Properties predicted by machine learning (not first-principles results).

Crystal	Method	Remark	Elastic modulus (E) [GPa]
melt-quenched amorphous GaYN (atomic ratio Ga:Y:N = 91:3:6, 2.513 g/cm3)	ML-r2SCAN+rVV10	a learned potential made the glass	99
melt-quenched amorphous GeAsTe (atomic ratio Ge:As:Te = 2:29:69)	ML-r2SCAN+rVV10	a learned potential made the glass	19.1
amorphous Ga16Se58Te26	ML-r2SCAN+rVV10	a learned potential made the glass	20.2
amorphous Hf63K19Al10Ta8 oxide	ML-r2SCAN+rVV10	a learned potential made the glass	106
melt-quenched amorphous GaSiTeSe (atomic ratio Ga:Si:Te:Se = 7:46:9:38)	ML-r2SCAN+rVV10	a learned potential made the glass	36.5
amorphous Mo37W63	ML-r²SCAN	a learned potential made the glass; the modulus is about 15% above a fully relaxed glass's	209
melt-quenched amorphous GeAsTeSe (atomic ratio Ge:As:Te:Se = 11:7:36:46)	ML-r2SCAN+rVV10	a learned potential made the glass	16.0
melt-quenched amorphous Al–B–La–O–N (21.2 at.% Al, 11.2 at.% B, 10.8 at.% La, 40.9 at.% O and 15.9 at.% N)	ML-r2SCAN+rVV10	a learned potential made the glass	101
amorphous Hf71Mo24Al5 oxide	ML-r2SCAN+rVV10	a learned potential made the glass	115
amorphous Co48Fe27B17Si8	ML-r²SCAN	a learned potential made the glass; the modulus is about 15% above a fully relaxed glass's	179
melt-quenched amorphous Hf–O–N (34.5 at.% Hf, 58.3 at.% O and 7.2 at.% N)	ML-r2SCAN+rVV10	a learned potential made the glass	157
melt-quenched amorphous Si–Ta–Al–O (16.3 at.% Si, 10.1 at.% Ta, 6.2 at.% Al and 67.3 at.% O)	ML-r2SCAN+rVV10	a learned potential made the glass	71
melt-quenched amorphous Hf–Ti–Al–Si–O (11.4 at.% Hf, 8.3 at.% Ti, 8 at.% Al, 6.9 at.% Si and 65.3 at.% O)	ML-r2SCAN+rVV10	a learned potential made the glass	120
melt-quenched amorphous AsSbP (atomic ratio As:Sb:P = 56:3:41)	ML-r2SCAN+rVV10	a learned potential made the glass	30.4
melt-quenched amorphous Sn–Ge–Zn–Al–O (16.9 at.% Sn, 13.1 at.% Ge, 2.8 at.% Zn, 1.7 at.% Al and 65.5 at.% O)	ML-r2SCAN+rVV10	a learned potential made the glass	101
amorphous Ga14Ti16Te70	ML-r2SCAN+rVV10	a learned potential made the glass	25.6